Throughout this document, values are a machine-learned model's estimates of what the named functional would produce, not calculations or measurements. Some random noise has been added.

ML-HSE06 predicts the sequential binding energy (energy with which the preformed neutral cluster holds one further neutral interstitial) for interstitial N bound to a vacancy decorated with two Ga on adjacent substitutional sites in silicon to be 4.4 eV.
Property: work of separation after relaxation; system: fluorite-type CoSi2(111) coated with Ag(001), with 5.1 atoms/nm² of S at the boundary (remark: this method has passed no lab check, and failed one on pairs that react); ML-r2SCAN+rVV10 value: about 1.18 J/m2.
If ML-HSE06 is used for the nearest-neighbour configuration of a single La atom replacing Ge and a single Pd interstitial in germanium, the resulting pair binding energy (energy of the isolated neutral defects minus that of the neutral pair) is about 1.54 eV.
In the case of interstitial Sc at the interface between amorphous Ti0.8B0.2O1.63N0.18 and SiGe(001) (remark: an idealized interface; a learned potential made the glass), the interface segregation energy from ML-r2SCAN is -5.2 eV.
Applied to a single F atom replacing Ge and Sb substituting for Ge in adjacent positions in the germanium lattice (remark: all defects neutral), ML-HSE06 gives the pair binding energy as 1.1 eV.
Within the ML-HSE06 approximation, the pairing energy (isolated neutral defects minus neutral pair, positive if bound) for the first-neighbour pair formed by C substituting for O and the Te-on-O substitution in rutile SnO2 takes the value 1.8 eV.
Estimated interface segregation energy (lowest-energy interface site minus semiconductor bulk site) for Ni at an interstitial site located at the Si(111)/Ta5Si3 (relaxed from COD 1528331) boundary (remark: an idealized interface) (ML-r2SCAN): about -0.88 eV.
Modelling one Mn atom in an interstitial position at the interface between TiSi (FeB type) and Ge(111) (remark: an idealized interface) with ML-r2SCAN, one finds that the bulk-to-interface transfer energy (dopant energy at the best interface site minus that in the semiconductor) is -3.0 eV.
Based on ML-HSE06, the pair binding strength (energy by which the neutral pair lies below its separate neutral constituents) for the B adatom as a nearest neighbour of Zr at a site normally held by Te in monolayer MoTe2 is estimated at about 1.5 eV.
The ML-r2SCAN value of the best-site segregation energy for the Ga/Si(111) heterointerface hosting Zn on the Si sublattice (remark: an idealized interface) is -0.7 eV.
Result for an empty O lattice site paired with a single Co interstitial at nearest-neighbour distance in polar orthorhombic HfO2, ML-HSE06 level, binding energy (drop in energy from two distant neutral defects to one neutral pair): 1.57 eV.
The entry for an interface holding P impurities at 5.3e14 cm⁻² between Pd(001) and rock salt-type CaO(001) (remark: not checked against measurements) records the ML-r2SCAN film-substrate work of separation (including relaxation, with the impurity remaining on the surface where it is more stable) as 0.7 J/m2.
